Estimates for ideal, clean interfaces

We ran ML-predicted r2SCAN+rVV10 on C2/c Ta6S (10-1)/Pm-3m HoHg (110) and found that its work per unit area to separate the interface into two free surfaces is 2.71 J m⁻².

When an Au (001)/TiN (110) stack is calculated with ML-predicted r2SCAN+rVV10 (remark: this method has passed no lab check, and failed one on pairs that react), the reversible work per unit area to separate the interface into two free surfaces is 2.32 J m⁻².

We ran ML-predicted r2SCAN+rVV10 on C2/m CuAl (10-1)/Im-3m Fe (110) and found that its work per unit area to separate the interface into two free surfaces is 3.38 J m⁻².

We ran ML-predicted r2SCAN+rVV10 on a Pt3Sn (111)/Ru-ended RuSi (111) stack (remark: this method has passed no lab check, and failed one on pairs that react) and found that its reversible work per unit area to separate the interface into two free surfaces is 3.1 J m⁻².

We ran ML-predicted r2SCAN+rVV10 on Pm-3m RuAl (100)/Fm-3m LuS (100) and found that its work per unit area to separate the interface into two free surfaces is 3.35 J m⁻².

When Fddd Ag2SO4 (001)/I41/amd TbPO4 (110) is calculated with ML-predicted r2SCAN+rVV10, the work per unit area to separate the interface into two free surfaces is 1.14 J m⁻².

We ran ML-predicted r2SCAN+rVV10 on P42/ncm AuI (001)/P3121 BaZnO2 (01-12) and found that its work per unit area to separate the interface into two free surfaces is 0.35 J m⁻².

When P21/m TaSe3 (001)/I4/mmm Tb2O2Te (103) is calculated with ML-predicted r2SCAN+rVV10 (remark: this method failed a lab check: work of separation), the work per unit area to separate the interface into two free surfaces is 0.64 J m⁻².